Q: What does ML-r²SCAN give for Ga0.44Mg0.4Zn0.16O1.22 glass (remark: a learned potential made the glass)?
A: The static relative permittivity εr is 10.9.

Task: estimate the ML-r²SCAN+D3 result for S0.47As0.45Ga0.08 glass (remark: a learned potential made the glass).
Answer: per-atom formation energy -0.13 eV/atom

Task: estimate the ML-r²SCAN+rVV10 result for a film of cubic ScNiSb(110) on orthorhombic Na2PtO2(001) (remark: this method failed a lab check).
Answer: ideal work of separation (W_sep) 0.87 J m-2

Task: estimate the ML-r²SCAN result for Li3La2P3N8 (P-1).
Answer: static relative permittivity 16.5

Q: What does ML-r²SCAN give for largely disordered LaRe on a HfO2 substrate, interfacial oxygen 2 nm⁻² (remark: a learned potential made the glass; this method failed a lab check)?
A: The effective workfunction Φ_eff is 3.31 eV.

Q: What does ML-r²SCAN+rVV10 with HSE06 band edges give for Ni(111) on SrF2(110) (fluorite structure)?
A: The Schottky barrier to the conduction band is 3.96 eV.

Task: estimate the ML-HSE06 result for the point defect Nb_Ti in Ca2Ti3O8 (C2/m) (remark: further charges may be stable).
Answer: (+1/0) CTL above the VBM 3.76 eV

Task: estimate the ML-HSE06 result for Li-exchanged natrolite (Li2Al2Si3O10·2H2O).
Answer: ion-clamped dielectric constant 2.21

Q: What does ML-r²SCAN+U+rVV10 give for GaV2O6 (Cm)?
A: The formation energy from the elements is -2.27 eV/atom.

Q: What does ML-r²SCAN give for cotunnite-type CaF2 (100) (from the bulk band edges)?
A: The VBM depth below vacuum is 8.85 eV.

Q: What does ML-r²SCAN give for RbCr2NiBi2S7 (Imma) (T = 300 K)?
A: The isotope-pure lattice thermal conductivity (LTC) is 1.74 W/m·K.

Q: What does ML-r²SCAN give for Fe0.51Ta0.31Al0.18 glass (remark: a learned potential made the glass)?
A: The mass per unit volume is 10.52 g cm⁻³.